These calculated values have been blurred a little, so none is exact

wurtzite GaN (space group P63mc), Mg on Ga's site next to S on N's site | approximate HSE06 | complex binding energy for Fermi level at the conduction band minimum (energy cost of separating the pair): 0.71 eV
monoclinic HfO2 (space group P21/c), La on Hf's site next to Sn on Hf's site | approximate HSE06 | complex binding energy for La_Hf⁻¹ + Sn_Hf⁰ → (La_Hf-Sn_Hf)⁻¹ (energy cost of separating the pair): -0.03 eV